Machine-learning estimates, not calculations

Zr2Ni (101) on top of Ta2N (10-10)
functional: surrogate r2SCAN+rVV10
work of separation: 4.45 J m-2

NaBr (100) on top of LaOF (100)
functional: surrogate r2SCAN+rVV10
work of separation: 0.41 J m-2

P-3m1 Ag2F(10-10) on F-43m ZnTe(110)
functional: surrogate r2SCAN+rVV10
remark: this method failed a lab check: work of separation
work of separation: 0.77 J m-2

Ta2N (0001) on top of Ti (0001)
functional: surrogate r2SCAN+rVV10
work of separation: 5.81 J m-2